Machine-learning estimates, not calculations

With estimated HSE06, we obtain for C at the O position next to Si at the La position in rhombohedral LaAlO3 a pair binding energy (C_O[2+] + Si_La[+] → (C_O–Si_La)[3+], isolated defects minus complex) of 2.2 eV.

Calculations on Sn on Ge's site next to vanadium (V, which isn't a vacancy) on Ge's site in zinc-blende SiGe (F-43m) (an ordered alloy) with surrogate HSE06 yield a pair binding energy (neutral defects, isolated defects minus complex) of 0.07 eV.

Calculations on Ga at the W position next to Lu at the W position in 2H-WS2 with ML-predicted HSE06 (remark: shallow levels aren't counted) yield a (2-/3-) CTL above the VBM of 1.07 eV.

Calculations on P at the O position next to an interstitial H atom in baddeleyite-type HfO2 with ML-HSE06 (remark: shallow levels aren't counted) yield a (0/2-) CTL above the VBM of 4.54 eV.

Calculations on Fe at the Al position next to P at the O position in alpha-Al2O3 (R-3c, no. 167) with ML-estimated HSE06 yield a pair binding energy (neutral defects, isolated defects minus complex) of 1.24 eV.

Calculations on V_Nb-mediated Au_Nb diffusion in Nb with ML-estimated r2SCAN yield a migration barrier of 1.24 eV.

With ML-estimated HSE06, we obtain for Be on Zn's site next to interstitial Cu in wurtzite ZnO (P63mc) a pair binding energy (neutral defects, isolated defects minus complex) of 0.4 eV.

With ML-predicted HSE06, we obtain for Ag on Si's site next to Ga on Si's site in alpha-quartz SiO2 (P3221) (remark: shallow levels aren't counted) a (2-/3-) CTL above the VBM of 4.31 eV.